# A fitted model's guesses (not simulated directly)

Calculations on orthorhombic Dy6ErMgSi8Ir8 (#63) with ML-DFT-r2SCAN yield an E_form of -1.12 eV/atom.
Calculations on monolayer PtSe2 on Pd(110) with ML-r2SCAN+rVV10 with HSE06 band edges (remark: this method failed a lab check) yield a Φ_Bn of 1.11 eV.
With ML-r2SCAN+rVV10 with HSE06 band edges, we obtain for ML SnO supported on W(110) (remark: this method failed a lab check) a Φ_Bn of 1.75 eV.
Calculations on CrFeO3(OH) (Pmc21) with ML-r2SCAN+U yield a predicted energy gap of 1.82 eV.